| crystal | symmetry | theory | remark | result |
|---|---|---|---|---|
| FeCo2Ga on 4H-SiC(0001) | - | ML-r²SCAN with HSE06 band edges | this method failed a lab check | Schottky barrier height for electrons 1.3 eV |
| WGdBaKO$_6$ | F$\bar{4}$3m | ML-DFT (r2SCAN) | - | shear modulus G 75 GPa |